Surrogate-model predictions

* LaGa2(10-12)/Au(110): ML-predicted r2SCAN+rVV10 work of separation per unit area 2.77 J/m²
* Nb2B3(010)/NbRu(111): ML-predicted r2SCAN+rVV10 work of separation per unit area 4.53 J/m²
* CoAl(110)/Sc-terminated ScB2(11−21) (aluminium diboride type): ML-predicted r2SCAN+rVV10 (remark: this method has passed no lab check, and failed one on pairs that react) interface separation energy 2.33 J/m²
* TmNiSb(110)/CuGaS2(110): ML-predicted r2SCAN+rVV10 work of separation per unit area 1.44 J/m²
* NbAs(001)/Hf3Al3C5(0001): ML-predicted r2SCAN+rVV10 work of separation per unit area 3.42 J/m²
* Nb2B3(111)/MoSi2(110): ML-predicted r2SCAN+rVV10 work of separation per unit area 3.4 J/m²
* In(001)/TaAs2(20-1): ML-predicted r2SCAN+rVV10 work of separation per unit area 1.53 J/m²
* LaPt2(111)/Ta3AlC2(0001): ML-predicted r2SCAN+rVV10 work of separation per unit area 3.58 J/m²
* Pt(111)/CuAu3(100): ML-predicted r2SCAN+rVV10 work of separation per unit area 3.58 J/m²
* MgAg(110)/NdZn(110): ML-predicted r2SCAN+rVV10 work of separation per unit area 1.82 J/m²
* Pb(100)/NdOCl(001): ML-predicted r2SCAN+rVV10 (remark: this method failed a lab check: work of separation) work of separation per unit area 0.25 J/m²
* Mo2C(010)/HfB2(0001): ML-predicted r2SCAN+rVV10 work of separation per unit area 5.24 J/m²
* CuPd(110)/Co-terminated CoSi(111) (FeSi type): ML-predicted r2SCAN+rVV10 (remark: this method has passed no lab check, and failed one on pairs that react) interface separation energy 3.4 J/m²
* HfS2(0001)/BaCO3(001): ML-predicted r2SCAN+rVV10 work of separation per unit area 0.29 J/m²
* CuInO2(01-12)/HfPdSn(110): ML-predicted r2SCAN+rVV10 work of separation per unit area 2.42 J/m²
* Mo3Ge(111)/RbSmO2(0001): ML-predicted r2SCAN+rVV10 (remark: this method failed a lab check: work of separation) work of separation per unit area 0.57 J/m²
* LaMg3(100)/Si(100): ML-predicted r2SCAN+rVV10 (remark: this method failed a lab check: work of separation) work of separation per unit area 2.62 J/m²
* NiSb2(101)/HgCdTe2(001) [zincblende (100)]: ML-predicted r2SCAN+rVV10 (remark: this method failed a lab check: work of separation) work of separation per unit area 0.48 J/m²
* SnO2(100)/MgCN2(01-12): ML-predicted r2SCAN+rVV10 work of separation per unit area 0.68 J/m²
* Bi2MgO6(110)/Cu2SiSe3(010): ML-predicted r2SCAN+rVV10 work of separation per unit area 1.65 J/m²
* MgB4(100)/PbSe(111): ML-predicted r2SCAN+rVV10 work of separation per unit area 0.83 J/m²
* Al(111)/Mg(10-11): ML-predicted r2SCAN+rVV10 work of separation per unit area 1.51 J/m²
* MoGe2(100)/ThO2(111): ML-predicted r2SCAN+rVV10 (remark: this method failed a lab check: work of separation) work of separation per unit area 0.69 J/m²
* Ag(111)/ZrSi(210) (FeB type): ML-predicted r2SCAN+rVV10 (remark: this method has passed no lab check, and failed one on pairs that react) interface separation energy 2.14 J/m²